| Compound | Space group | Theory | Estimated band gap [eV] |
|---|---|---|---|
| Ca2SnIrO6 | P21/c | ML-r2SCAN | 0.20 |